Estimates, from a fitted model

For each compound: ML-estimated band-gap energy [electronvolts]; ML-estimated room-temperature thermal conductivity [W/m·K]; ML-estimated characteristic Debye temperature [kelvins]; ML-estimated shear modulus [GPa]
In₀.₈Ga₀.₂P 1.62, 14.8, 320, 36.8
Ag₅Na₇S₆ 2.15, 1.12, 260, 17.8
InP₀.₈₈Sb₀.₁₂ 1.07, 12.1, 280, 31.6
Al₃AuSb₂Se₂ 1.23, 2.06, 240, 24.7
KAs3(TeO6)2 3.98, 1.81, 300, 25.1
CsTa3(TeO6)2 3.88, 1.71, 300, 43.8
tetragonal Ca₄TeAs₂ (space group I4̄2d) 1.62, 1.49, 280, 28.9
WHfLi₂O₆ 3.89, 3.32, 460, 73
Cs₀.₄Rb₁.₆O 2.08, 1.09, 150, 8.2
CuGaZnS₃ 2.55, 3.41, 340, 35.3
Zr₂PrCsO₆ 4.75, 2.61, 480, 80
Ba₃MgNb₁.₉₉P₀.₀₁O₉ 3.71, 2.57, 460, 84
Fe₂K₂Y₂S₆O₂₅ 2.69, 3.19, 410, 30.1
BaRbF3 9.91, 1.89, 240, 17.4
Ti3.85Sn0.15Pb2O9F2 3.07, 1.60, 400, 54
Ag₂Be₀.₉Mg₀.₁SiS₄ 3.50, 0.66, 290, 23.9